Surrogate-model predictions

Task: estimate the ML-estimated r2SCAN+rVV10 result for hexagonal MoSe2(0001) with a CsCl-type TmTl(111) overlayer (remark: this method failed a lab check: work of separation).
Answer: interfacial work of separation 1.21 J/m^2

Task: estimate the ML-estimated r2SCAN+rVV10 result for Cu3Au(111) on TiSi(110) (FeB structure) (remark: this method has passed no lab check, and failed one on pairs that react).
Answer: interfacial work of separation 2.84 J/m^2

Task: estimate the ML-estimated r2SCAN+rVV10 result for orthorhombic MoP2(111) with a fcc Ac(111) overlayer.
Answer: interfacial work of separation 2.71 J/m^2

Q: What does ML-estimated r2SCAN+rVV10 give for zinc-blende AlSb(111)A with a rhombohedral ZnTiO3(0001) overlayer?
A: The interfacial work of separation is 1.41 J/m^2.

Task: estimate the ML-estimated r2SCAN+rVV10 result for rhombohedral SmSI(0001) with a cubic ScAl3(100) overlayer (remark: this method failed a lab check: work of separation).
Answer: interfacial work of separation 0.41 J/m^2

Task: estimate the ML-estimated r2SCAN+rVV10 result for orthorhombic W2C(010) with a hexagonal Mg(10-10) overlayer.
Answer: interfacial work of separation 3.21 J/m^2

Q: What does ML-estimated r2SCAN+rVV10 give for LaB6(111) with a Rh(001) overlayer (remark: this method has passed no lab check, and failed one on pairs that react)?
A: The interfacial work of separation is 3.45 J/m^2.

Q: What does ML-estimated r2SCAN+rVV10 give for P-3m1 TiTe2(0001) on I4/mmm Cs2HgO2(101) (remark: this method failed a lab check: work of separation)?
A: The interfacial work of separation is 0.23 J/m^2.

Task: estimate the ML-estimated r2SCAN+rVV10 result for I41/amd Sn(100) on P-3m1 BaMg2P2(10-11) (remark: this method failed a lab check: work of separation).
Answer: interfacial work of separation 0.69 J/m^2

Q: What does ML-estimated r2SCAN+rVV10 give for hexagonal CaAgAs(10-10) with a fcc Pd(111) overlayer (remark: this method failed a lab check: work of separation)?
A: The interfacial work of separation is 2.81 J/m^2.

Q: What does ML-estimated r2SCAN+rVV10 give for fluorite-type NiSi2(111) with a trigonal Sc2C(0001) overlayer?
A: The interfacial work of separation is 3.21 J/m^2.

Q: What does ML-estimated r2SCAN+rVV10 give for N-terminated Ta2N(−12−11) with a Sn(100) overlayer (remark: this method has passed no lab check, and failed one on pairs that react)?
A: The interfacial work of separation is 1.84 J/m^2.

Q: What does ML-estimated r2SCAN+rVV10 give for I4/mmm TiH2(112) on P-3m1 Ag2F(01-11)?
A: The interfacial work of separation is 2.3 J/m^2.

Task: estimate the ML-estimated r2SCAN+rVV10 result for Pnma NiGe(011) on R-3m KErTe2(10-11) (remark: this method failed a lab check: work of separation).
Answer: interfacial work of separation 0.69 J/m^2

Task: estimate the ML-estimated r2SCAN+rVV10 result for Cmcm YSi(111) on Fm-3m TaC(100).
Answer: interfacial work of separation 1.59 J/m^2

Q: What does ML-estimated r2SCAN+rVV10 give for orthorhombic Rb2P3(001) with an orthorhombic InI(010) overlayer?
A: The interfacial work of separation is 0.34 J/m^2.

Q: What does ML-estimated r2SCAN+rVV10 give for antifluorite Ir2P(100) with a tetragonal TaP(103) overlayer?
A: The interfacial work of separation is 4.51 J/m^2.

Task: estimate the ML-estimated r2SCAN+rVV10 result for tetragonal Ba2ZnN2(001) with a trigonal MgI2(0001) overlayer.
Answer: interfacial work of separation 0.35 J/m^2

Task: estimate the ML-estimated r2SCAN+rVV10 result for β-PbF2(111) with a cubic Ir3Ge7(110) overlayer (remark: this method failed a lab check: work of separation).
Answer: interfacial work of separation 0.83 J/m^2

Task: estimate the ML-estimated r2SCAN+rVV10 result for Fddd TiSi2(111) on Cmcm Y3Ge4(001).
Answer: interfacial work of separation 2.02 J/m^2

Task: estimate the ML-estimated r2SCAN+rVV10 result for hexagonal Ta4AlC3(0001) with a CsCl-type TbZn(100) overlayer.
Answer: interfacial work of separation 3.55 J/m^2

Q: What does ML-estimated r2SCAN+rVV10 give for I4/mmm In(110) on Fm-3m MgO(100) (remark: this method failed a lab check: work of separation)?
A: The interfacial work of separation is 0.41 J/m^2.

Task: estimate the ML-estimated r2SCAN+rVV10 result for rhombohedral Ni3S2(10-11) with a cubic ScSb(100) overlayer.
Answer: interfacial work of separation 1.61 J/m^2

Task: estimate the ML-estimated r2SCAN+rVV10 result for CaF2(110) with a Pt(001) overlayer (remark: this method failed a lab check: a work of adhesion's change between two substrates).
Answer: interfacial work of separation 0.59 J/m^2